| formula | theory | interface energy [J/m²] |
|---|---|---|
| TiCr2 on Cd2SeTe(001) | ML-r2SCAN | 0.38 |